{"compound": "Sr2Cu20As8C", "space_group": "I4/mcm", "method": "ML-r²SCAN", "room-temperature resistivity [micro-ohm cm]": 38.3}
{"compound": "Zr4Sn2S", "space_group": "C2/m", "method": "ML-r²SCAN", "room-temperature resistivity [micro-ohm cm]": 69}
{"compound": "Ca3Ni2Al9", "space_group": "Immm", "method": "ML-r²SCAN", "room-temperature resistivity [micro-ohm cm]": 20.8}
{"compound": "Ni8Ga", "space_group": "I4/mmm", "method": "ML-GGA-PBEsol", "room-temperature resistivity [micro-ohm cm]": 3.79}
{"compound": "Zn3In2N4", "space_group": "C2/m", "method": "ML-r²SCAN", "room-temperature resistivity [micro-ohm cm]": 68}
{"compound": "SnTi2O", "space_group": "Cmmm", "method": "ML-r²SCAN", "room-temperature resistivity [micro-ohm cm]": 35.2}
{"compound": "TiTa3", "space_group": "R3m", "method": "ML-r²SCAN", "room-temperature resistivity [micro-ohm cm]": 71}
{"compound": "YSi5", "space_group": "P-1", "method": "ML-r²SCAN", "room-temperature resistivity [micro-ohm cm]": 36.0}
{"compound": "LaCuAl4", "space_group": "P-31c", "method": "ML-r²SCAN", "room-temperature resistivity [micro-ohm cm]": 22.4}
{"compound": "MgScO3", "space_group": "Cmcm", "method": "ML-GGA-PBEsol", "room-temperature resistivity [micro-ohm cm]": 47}
{"compound": "La8Mg15PdPt2", "space_group": "Immm", "method": "ML-r²SCAN", "room-temperature resistivity [micro-ohm cm]": 108}
{"compound": "Ca8Ga2Al", "space_group": "Immm", "method": "ML-r²SCAN", "room-temperature resistivity [micro-ohm cm]": 72}
{"compound": "Y2MgIn6O", "space_group": "R-3m", "method": "ML-r²SCAN", "room-temperature resistivity [micro-ohm cm]": 39.1}
{"compound": "WMo3N4", "space_group": "P63mc", "method": "ML-GGA-PBEsol", "room-temperature resistivity [micro-ohm cm]": 27.2}
{"compound": "Li2Ga2Cu2Au", "space_group": "P-4", "method": "ML-r²SCAN", "room-temperature resistivity [micro-ohm cm]": 10.6}
{"compound": "Mo3SiN", "space_group": "Cmcm", "method": "ML-GGA-PBEsol", "room-temperature resistivity [micro-ohm cm]": 53}